# Properties predicted by machine learning for materials that may not exist (not first-principles results)

Calculations on chalcopyrite BeGeP₂ with ML-evGW0 yield a predicted band gap of 1.88 eV.
With ML-r²SCAN, we obtain for AlNi₅Fe₄ [C222] a shear modulus of 81 GPa.
Calculations on TiNi₂Cd₃ [Fd3̄m] with ML-r²SCAN yield a predicted band gap of 0.00 eV.
Calculations on the neutral Sc vacancy (VSc) in Hf₃Sc₃S₇Cl [Immm] (Sc-rich growth conditions) with ML-r²SCAN+rVV10 yield a defect formation energy of 1.50 eV.
Calculations on Bi₀.₄₈Te₀.₀₃S₀.₄₉ glass with ML-r²SCAN+rVV10 (remark: a learned potential made the glass) yield a formation energy of -0.24 eV/atom.
With ML-r²SCAN+D3, we obtain for amorphous Si18Sb6Te76 (remark: a learned potential made the glass) a formation energy of 0.05 eV/atom.
With ML-r²SCAN with hybrid band edges, we obtain for a film of amorphous Zn₀.₉Hf₀.₁O₁.₁ on single-layer WS₂ (remark: a learned potential made the glass; this method failed a lab check) an electron barrier of 0.39 eV.
With ML-r²SCAN+rVV10, we obtain for WMoN₄H₄ [P6̄m2] a mean electron mass of 0.79 electron masses.
With ML-r²SCAN+rVV10 with HSE06 band edges, we obtain for single-layer MoS₂ in contact with ZrSiSe (remark: this method failed a lab check) an electron barrier of 0.81 eV.
With ML-r²SCAN, we obtain for K2AgTaS4 [Fddd] an electronic permittivity by r2SCAN of 3.95.
With ML-r²SCAN, we obtain for La₂TiIn₃ [P4/mmm] an energy of formation of -0.49 eV per atom.
Calculations on the Zr₃Sn/amorphous SiO₂ interface with ML-r²SCAN (remark: a learned potential made the glass) yield a unrelaxed work of separation of 1.30 J/m².
Calculations on a (310)-oriented surface of Zr₃Be₂B₄ [C2/m] with ML-BEEF-vdW, on RPBE's structures yield an adsorption energy of H by BEEF-vdW of -1.04 eV.
With ML-PBEsol, we obtain for Sb₅Se₅S₂ [C2/m] a shear modulus of 12.2 GPa.
Calculations on a (001)-oriented surface of AgTa₂Te₄ [P2/m] with ML-r²SCAN+rVV10 yield a work function of 3.92 eV.
Calculations on Zr6FeAl2 on GaN(000-1) with ML-r²SCAN with HSE06 band edges (remark: this method failed a lab check) yield an electron barrier of 0.43 eV.
With ML-HSE06, we obtain for P substituting for N (PN) in Sr₃GaN₃ [P6₃/m] (remark: further charges may be stable) a transition level above valence band (+1/0) of 0.48 eV.
With ML-r²SCAN, we obtain for Rb₃ScF₆ [Fm3̄m] a static permittivity of 6.8.
With ML-r²SCAN, we obtain for Co₀.₄₅B₀.₀₉P₀.₄₆ glass (remark: a learned potential made the glass) a density of 5.84 g/cm³.
With ML-r²SCAN+rVV10, we obtain for amorphous Si71W19N5Ti5 oxide (remark: a learned potential made the glass) a Young's modulus of 53 GPa.
With ML-r²SCAN, we obtain for BaPoIrO₆ [P312] an energy of formation of -1.39 eV per atom.
With ML-r²SCAN, we obtain for amorphous Sr52Si39Y9 oxide (remark: a learned potential made the glass) a formation energy of -3.24 eV/atom.
With ML-r²SCAN+rVV10, we obtain for Rb3YTe8 [I-42m] a hole mass of 0.67 m_e.
Calculations on YIn₂Si₃BiMo₆S₂₄ [Fdd2] with ML-r²SCAN+rVV10 (remark: without LO-TO splitting) yield a top optical phonon of 568 cm⁻¹.